These calculated values have been blurred a little, so none is exact

## BN (F-43m), vacancy of N next to interstitial H
approximate HSE06 results
remark: the atom fills the vacancy; v_N–H_i can rearrange into a lower defect
(+2/+1) thermodynamic transition level above the valence band edge: 3.11 eV

## cubic MgO (Fm$\bar{3}$m), F substituting for O paired with Ti substituting for Mg
approximate HSE06 results
remark: at or just beyond a band edge in HSE06
(0/−1) thermodynamic transition level above the valence band edge: 7.22 eV

## 4H-SiC (P6$_{3}$mc), Al substituting for Si paired with Mg substituting for Si
approximate HSE06 results
(0/−1) thermodynamic transition level above the valence band edge: 0.69 eV

## bixbyite In$_{2}$O$_{3}$ (Ia$\bar{3}$), C substituting for O paired with interstitial F
approximate HSE06 results
remark: C_O–F_i(+3) can rearrange into a lower defect; C_O–F_i(+3) may not be converged; C_O–F_i(+2) can rearrange into a lower defect
(+3/+2) thermodynamic transition level above the valence band edge: 2.39 eV

## beta-Ga$_{2}$O$_{3}$, Be substituting for Ga paired with C substituting for O
approximate HSE06 results
(+1/−1) thermodynamic transition level above the valence band edge: 3.09 eV

## baddeleyite-type HfO$_{2}$, La substituting for Hf paired with Nb substituting for Hf
approximate HSE06 results
(+2/+1) thermodynamic transition level above the valence band edge: 0.4 eV

## wurtzite AlN (P6$_{3}$mc), Y substituting for Al paired with interstitial N
approximate HSE06 results
(−1/−3) thermodynamic transition level above the valence band edge: 4.9 eV

## cubic GaP, O substituting for P paired with O substituting for P
approximate HSE06 results
remark: the host may rearrange around O_P–O_P(0)
(+2/0) thermodynamic transition level above the valence band edge: 1.15 eV

## cuprite Cu$_{2}$O, copper divacancy
approximate HSE06 results
remark: the host may rearrange around v_Cu–v_Cu(-1)
(−1/−2) thermodynamic transition level above the valence band edge: 1.04 eV

## tetragonal HfSiO$_{4}$ (I4$_{1}$/amd), F substituting for O paired with a Si-on-Hf antisite
approximate HSE06 results
remark: F_O–Si_Hf(-5) can rearrange into a lower defect; some electrons of F_O–Si_Hf(-5) may be the host's own; F_O–Si_Hf(-5) may not be converged
(−1/−5) thermodynamic transition level above the valence band edge: 6.55 eV

## hexagonal GeO$_{2}$, germanium–oxygen divacancy
approximate HSE06 results
remark: the host may rearrange around v_Ge–v_O(0); v_Ge–v_O(0) may not be converged; v_Ge–v_O can rearrange into a lower defect
(0/−2) thermodynamic transition level above the valence band edge: 3.48 eV

## rhombohedral LaAlO$_{3}$ (R$\bar{3}$c), Ca substituting for La paired with Mg substituting for Al
approximate HSE06 results
remark: the host may rearrange around Ca_La–Mg_Al(+1)
(+1/0) thermodynamic transition level above the valence band edge: -0.07 eV